## RhSn₂ on top of Si(001), with P segregation
ML-r²SCAN with HSE06 band edges results
remark: this method failed a lab check
electron barrier: 0.5 eV

## Na on O-terminated diamond(001)
ML-r²SCAN with HSE06 band edges results
remark: this method failed a lab check
electron barrier: 4.1 eV

## Ni₂Ge on top of ZnTe(001)
ML-r²SCAN with HSE06 band edges results
remark: this method failed a lab check
electron barrier: 1.3 eV

## Zr₂Ni on top of AlN(0001)
ML-r²SCAN with HSE06 band edges results
remark: this method failed a lab check
electron barrier: 2.8 eV

## HfNi₂Si₂ on top of GaN(0001̄)
ML-r²SCAN with HSE06 band edges results
remark: this method failed a lab check
electron barrier: 0.2 eV

## MoP on 4H-SiC(000-1)
ML-r²SCAN with HSE06 band edges results
remark: this method failed a lab check
electron barrier: 0.9 eV

## Ca5Sb3 on AlN(10-10)
ML-r²SCAN with HSE06 band edges results
remark: this method failed a lab check
electron barrier: 2.3 eV

## Zr on top of Ge(110)
ML-r²SCAN with HSE06 band edges results
remark: this method failed a lab check
electron barrier: 0.6 eV